Crystal	Space group	System	Theory	Remark	Result
PrZn4Si8IrRu10(001) slab	P4/mmm	-	ML-RPBE	-	RPBE-calculated carbon adsorption energy ΔE_C* 2.9 eV
crystalline WYC2 on a-ZrO2	-	-	ML-r2SCAN meta-GGA	a learned potential made the glass; this method failed a lab check	eWF 3.8 eV
Y4GeN3	P6_3/mmc	neutral N vacancy (V(N)), N-rich	ML-r2SCAN meta-GGA	-	ΔEf 4.4 eV
tetragonal indium(001)/cubic sodium chloride (100) stack	-	-	ML-r²SCAN+rVV10 with HSE06 band edges	this method failed a lab check	electron barrier height 2.8 eV
C6H8Be2F6N4(001) slab	C2/c	-	ML-r²SCAN+rVV10	-	ionization potential 6.4 eV
Sc2O2BrCl	Pmm2	-	ML-r2SCAN meta-GGA	-	ΔHf -3.2 eV atom⁻¹
YCuZnSi2	I-4m2	-	ML-r2SCAN meta-GGA	-	plasma energy 3.9 eV
Cs3Bi7Se12(100) slab	C2	-	ML-r2SCAN meta-GGA	-	ionization potential 4.8 eV
SiO2	Pm-3m	H interstitial (H(i))	an ML model of the study of a defect (r²SCAN, against HSE06's band edges)	further charges may be stable	ΔHf of the defect at EF = E_VBM + Eg/2 in its most favorable growth limit 2.1 eV
junction between Hg0.375Mg0.625Se and InP0.6875Sb0.3125, (001) orientation, at the in-plane lattice constant of InP	-	-	ML-HSE06+SOC	this method failed a lab check	band offset CBM(InP0.6875Sb0.3125) − CBM(Hg0.375Mg0.625Se) 0.1 eV
BiO2	Pmc21	O migration by the vacancy mechanism, charge: -2, path: the easiest	ML-r²SCAN on a learned potential's paths	-	migration barrier 0.6 eV
PdSb2 on CdS(000-1)	-	-	ML-r²SCAN with HSE06 band edges	this method failed a lab check	electron barrier height 0.7 eV
MgSc3Cu4Bi3O12	R3	-	ML-r2SCAN meta-GGA	-	G 35 GPa
HfTi5O6	P-62m	-	ML-r2SCAN meta-GGA	-	room-temperature resistivity 35 uOhm cm
Zr	P63/mmc	dilute Y solute	ML-r2SCAN meta-GGA	-	solution energy relative to the elemental solute 0.4 eV
Mn2IrPt	P4/mmm	-	ML-r2SCAN meta-GGA	-	plasma energy 4.3 eV
SrNi4P12(111) slab	Im-3	-	ML-r2SCAN meta-GGA	-	surface formation energy 0.8 J m-2
Ca5Ag3/boron phosphide (001) Schottky junction	-	-	ML-r²SCAN with HSE06 band edges	this method failed a lab check	electron barrier height 0.9 eV
junction between β-Al0.75In0.5Ga0.75O3 and β-In0.25Ga1.75O3, (001) orientation, at the in-plane lattice constant of β-In0.25Ga1.75O3	-	-	an ML model of a dielectric-dependent hybrid+SOC	this method failed a lab check	band offset CBM(β-In0.25Ga1.75O3) − CBM(β-Al0.75In0.5Ga0.75O3) -0.2 eV
Mg in W at 600 K	-	-	ML-r2SCAN meta-GGA	-	ΔG_seg (bulk → GB) -0.8 eV
junction between Hg0.1875Cd0.6875Mg0.125Se and AlAs0.0625Sb0.9375, (110) orientation, at the in-plane lattice constant of InSb	-	-	ML-HSE06+SOC	this method failed a lab check	band offset CBM(AlAs0.0625Sb0.9375) − CBM(Hg0.1875Cd0.6875Mg0.125Se) 1.3 eV
amorphous Ge19Si19Se62	-	-	ML-HSE06 hybrid DFT	a learned potential made the glass	predicted band gap Eg excluding band-tail states 2.5 eV
SrIn2	Fd-3m	-	ML-r2SCAN meta-GGA	-	room-temperature resistivity 20 uOhm cm
amorphous aluminum tantalum lanthanum silicon oxide (Ta/(Al+Ta+La+Si) = 0.32, La/(Al+Ta+La+Si) = 0.18, Si/(Al+Ta+La+Si) = 0.08)	-	-	ML-HSE06 hybrid DFT	a learned potential made the glass	predicted band gap Eg including band-tail states 5.2 eV